# Predictions of a model fitted to DFT for possibly hypothetical materials

[ML-r²SCAN+rVV10 with HSE06 band edges] CuNbO3(021) deposited on CdSnAs2(100), lattice match 3: valence offset (film less substrate) = -1.30 eV
[ML-DFT-r2SCAN] Ga4Ir6Ca [P-6m2, hexagonal]: estimated band gap = 0.00 eV
[ML-DFT-r2SCAN] V3Ta/a-HfO2 stack, with 7 interfacial O atoms per nm² (remark: a learned potential made the glass): unrelaxed work of separation = 3.13 J/m²
[ML-DFT-r2SCAN] Cu3Rb7K14BO45 [P6/mmm, hexagonal]: energy of formation = -1.02 eV per atom
[ML-DFT-r2SCAN] Mg2OTe [Amm2]: mean lattice thermal conductivity with one isotope of each element at 300 K by the Boltzmann equation in r2SCAN = 4.3 W/(m K)
[ML-DFT-r2SCAN] AlIn4N3 [P63/mmc]: mean linear thermal expansion at 300 K = 10.8 ppm/K
[ML-r²SCAN+rVV10] 1L BiOCl/Mg(0001) interface: unrelaxed work of separation = 0.33 J/m²
[ML-DFT-r2SCAN] CaHf(PO4)2 [C2/m], (20-1) surface, from the bulk band edges: ionization potential = 8.36 eV
[ML-DFT-r2SCAN] SrAl13VSn2P4 [I4/mmm]: plasma frequency = 3.09 eV
[ML-r²SCAN+rVV10] BL CrOI (remark: this method failed a lab check): work of separation = 0.265 J/m²
[ML-r²SCAN+rVV10] ZnY3S3 [Pmma, orthorhombic]: energy of formation = -1.93 eV per atom
[ML-DFT-HSE06] LiK3As2O7 [C222_1, orthorhombic]: estimated band gap = 5.75 eV
[ML-DFT-HSE06] Sn2InCa8 [C2/m, monoclinic]: estimated band gap = 0.00 eV
[ML-DFT-r2SCAN] RuBi7Cu7ScO16(010) surface [Pmn2_1, orthorhombic]: ionization potential = 3.95 eV
[ML-HSE06 with spin–orbit coupling] SiGe (Ge fraction 0.34375)–SiGe (Ge fraction 0.4375) heterointerface, strained to Si0.5Ge0.5 (001) (remark: this method failed a lab check): hole barrier from the first layer into the second = -0.05 eV
[ML-r²SCAN+rVV10] Pt(111)/Nb-ended 211 MAX-structured Nb2AlC(0001) (remark: this method failed a lab check): work of separation = 6.06 J/m²